Approximate values: calculated results with some random noise added.

For Ca on Hf's site in monoclinic HfO2 (P21/c), the metastable transition level ε(2-/-) measured down from the CBM at the approximate HSE06 level of theory is 4.5 eV.
As for B for Ge in plane 2 (site 2, with 4 Ge as neighbours) at a contact of amorphous Ti0.50Ge0.50 on Ge, sample 1, the shift in the Schottky barrier for electrons with approximate HSE06 + spin-orbit coupling comes out at 0.03 eV.
The predicted barrier height ΦBp for the a-SiO2/TaTi interface (remark: a learned potential made the glass; doubtful), using approximate r²SCAN with HSE06 band edges, is 5.21 eV.
For reference, the approximate HSE06 dopant segregation energy (interface minus Si bulk) for O in an interfacial interstitial site of the Ge-on-Si(111) heterostructure (1.95×10¹⁴ per cm²) is -0.02 eV.
For a system consisting of monolayer phosphorene on Sb(01-12), the approximate r²SCAN+rVV10 unrelaxed work of adhesion is about 0.03 J m⁻².
Question: For the germanium–vacancy pair moving on the tantalum sublattice in WC-type TaN, what is the three-dimensional diffusion barrier (upper limit) in approximate r²SCAN? Answer: about 4.21 eV.
Here the shift in the Schottky barrier for electrons for the P_Si defect coordinated to 1 Ti and 4 Si at site 1 in plane 2 of Si/a-Ti0.50Si0.50 junction sample 7 is given by approximate r²SCAN (VASP, relaxed) as -0.17 eV.
The approximate r²SCAN Eb (solute–vacancy, positive = attractive) for Sn migration by the vacancy mechanism in Mo (Im-3m, bcc, on Mo's site, paired with a vacancy of Mo) is about 0.71 eV.
Question: For Ge_i migration in zincblende BAs (q = 0), what is the ΔEm for 3D migration in approximate r²SCAN? Answer: about 1.96 eV.
With approximate HSE06 + spin-orbit coupling, the conduction band discontinuity ΔEc (positive if higher in In0.1875Al0.8125As0.75Sb0.25) for the InxGa1−xAs (x = 0.875)/In0.1875Al0.8125As0.75Sb0.25 heterojunction, coherently strained to (001)-oriented In0.8125Al0.1875As is 1.12 eV.
